Machine-learning estimates, not calculations

Task: estimate the ML-estimated r2SCAN+rVV10 result for CdAs₂O₆(101̄0) (P3̄1m)/ZrO₂(110) (Pca2₁).
Answer: ideal work of separation (W_sep) 1.39 J/m2

Task: estimate the ML-estimated r2SCAN+rVV10 result for P(010) (Cmce)/BN(0001) (P6₃/mmc).
Answer: ideal work of separation (W_sep) 0.34 J/m2

Task: estimate the ML-estimated r2SCAN+rVV10 result for Al₃Sc(111)/MoO₂(100) (tugarinovite type) (remark: this method has passed no lab check, and failed one on pairs that react).
Answer: separation work 2.12 J/m2

Q: What does ML-estimated r2SCAN+rVV10 give for Cd(0001) (P6₃/mmc)/MgAl₂Se₄(0001) (R3̄m) (remark: this method failed a lab check: work of separation)?
A: The ideal work of separation (W_sep) is 0.29 J/m2.

Q: What does ML-estimated r2SCAN+rVV10 give for SrMg(100) (Pm3̄m)/WS₂(0001) (P6₃/mmc) (remark: this method failed a lab check: work of separation)?
A: The ideal work of separation (W_sep) is 1.07 J/m2.

Task: estimate the ML-estimated r2SCAN+rVV10 result for Si₂N₂O(110) (Cmc2₁)/ZnSiN₂(010) (Pna2₁).
Answer: ideal work of separation (W_sep) 3.81 J/m2

Task: estimate the ML-estimated r2SCAN+rVV10 result for Al(111) on Si-ended Mo3Si(110) (A15 structure) (remark: this method has passed no lab check, and failed one on pairs that react).
Answer: separation work 2.55 J/m2

Q: What does ML-estimated r2SCAN+rVV10 give for P-6m2 GaSe(0001) on R-3 CaSnO3(0001)?
A: The ideal work of separation (W_sep) is 0.35 J/m2.

Q: What does ML-estimated r2SCAN+rVV10 give for ZnSb₂O₆(100) (P4₂/mnm)/ThOTe(001) (P4/nmm)?
A: The ideal work of separation (W_sep) is 0.32 J/m2.

Q: What does ML-estimated r2SCAN+rVV10 give for Nb(110) (Im3̄m)/NbSb₂(101̄) (C2/m)?
A: The ideal work of separation (W_sep) is 2.5 J/m2.

Task: estimate the ML-estimated r2SCAN+rVV10 result for P4/mmm FePt(100) on P-3m1 CaMg2As2(0001) (remark: this method failed a lab check: work of separation).
Answer: ideal work of separation (W_sep) 2.28 J/m2

Q: What does ML-estimated r2SCAN+rVV10 give for C2/m TaTe2(20-1) on Pnnm Zr2Se(010)?
A: The ideal work of separation (W_sep) is 1.8 J/m2.

Q: What does ML-estimated r2SCAN+rVV10 give for WC(101̄0) (P6̄m2)/Au(111) (Fm3̄m)?
A: The ideal work of separation (W_sep) is 2.35 J/m2.

Task: estimate the ML-estimated r2SCAN+rVV10 result for WS₂(0001) (P6₃/mmc)/ScAlN₂(110) (Pmc2₁) [wurtzite (10-10)].
Answer: ideal work of separation (W_sep) 0.58 J/m2

Task: estimate the ML-estimated r2SCAN+rVV10 result for Nb₃Ge(100) (Pm3̄n)/RuO₂(110) (P4₂/mnm).
Answer: ideal work of separation (W_sep) 4.34 J/m2

Q: What does ML-estimated r2SCAN+rVV10 give for Ni₃B(010) (Pnma)/Ru₄Si₃(010) (Pnma)?
A: The ideal work of separation (W_sep) is 4.5 J/m2.

Task: estimate the ML-estimated r2SCAN+rVV10 result for Cu(111)/CaTiO₃(001) (orthorhombic perovskite type) (remark: this method failed a lab check: a work of adhesion's change between two substrates).
Answer: separation work 0.92 J/m2

Task: estimate the ML-estimated r2SCAN+rVV10 result for Fd-3m YRh2(100) on C2/m Ni3Sn4(001).
Answer: ideal work of separation (W_sep) 2.79 J/m2

Task: estimate the ML-estimated r2SCAN+rVV10 result for P3121 GeO2(01-11) on Fm-3m KI(110).
Answer: ideal work of separation (W_sep) 0.55 J/m2

Q: What does ML-estimated r2SCAN+rVV10 give for GeSe(100) (Pnma)/CaPtO₃(010) (Cmcm)?
A: The ideal work of separation (W_sep) is 1.08 J/m2.

Q: What does ML-estimated r2SCAN+rVV10 give for Rh(001)/VB(101) (CrB type) (remark: this method has passed no lab check, and failed one on pairs that react)?
A: The separation work is 5.16 J/m2.

Task: estimate the ML-estimated r2SCAN+rVV10 result for Zr₃Al₃C₅(0001) (P6₃/mmc)/ScAl₃N₄(010) (Cm) [wurtzite (11-20)] (remark: this method failed a lab check: work of separation).
Answer: ideal work of separation (W_sep) 2.3 J/m2

Q: What does ML-estimated r2SCAN+rVV10 give for V₃B₂(201) (P4/mbm)/AgLaOS(001) (P4/nmm) (remark: this method failed a lab check: work of separation)?
A: The ideal work of separation (W_sep) is 2.27 J/m2.

Task: estimate the ML-estimated r2SCAN+rVV10 result for Lu(0001) (P6₃/mmc)/NbB(001) (Cmcm).
Answer: ideal work of separation (W_sep) 3.67 J/m2